ML-r²SCAN, quasi-harmonic to first order gives PdMnP (P-62m, No. 189) an average linear CTE at 300 K (r2SCAN) of 16.7 ppm/K.
ML-DFT-r2SCAN predicts that the (321) face of Ni4Ga8Al3Ti (I4/mcm, No. 140) has a work function φ of 4.38 eV.
ML-DFT-r2SCAN predicts that InCu4Sr2Ge3 (P-4m2, No. 115) has a ΔEf of -0.34 eV atom⁻¹.
ML-DFT-r2SCAN predicts that Ac2Mg3Nb3Cu3Rh6 (P-1) has an intraband plasma frequency of 2.46 eV.
ML-r²SCAN+rVV10 gives the Bi2Ir2Se7(111) [Fd-3m]/trigonal MgBr2(0001) interface (remark: this method failed a lab check) a work of separation of 0.21 J/m².
ML-r²SCAN with HSE06 band edges gives a Cr dopant on a Sn site in SnAl4O7 (Pmn21, No. 31) (growth conditions most conducive to defect formation) (remark: further charges may be stable) a defect formation enthalpy with the Fermi energy at midgap of 1.66 eV.
ML-r²SCANh gives MgMnBe13Tl2SnTe18 (I-42m) a high-frequency dielectric constant of 7.94.
ML-DFT-r2SCAN predicts that 24.7In2O3·43.8WO3·12.3Bi2O3·19.2SiO2 glass (remark: a learned potential made the glass) has a static relative permittivity of 13.5.
ML-r²SCAN+rVV10 with HSE06 band edges predicts that a WC-type ZrTe(11-20)/tetragonal Sr3Ti2O7(001) stack (remark: this method failed a lab check) has an n-type barrier height of 0.03 eV.
ML-DFT-r2SCAN predicts that Zr2Rh deposited on c-BN(001) has an interface energy E_int of 2.35 J/m².
ML-r²SCAN+U predicts that the (110) surface of Zr3Mn4C2O15 (Cm) (from the bulk band edges) has an IP of 6.08 eV.
ML-HSEsol predicts that Au4KCl3Br2 (C2221, No. 20) has a high-frequency dielectric constant of 3.92.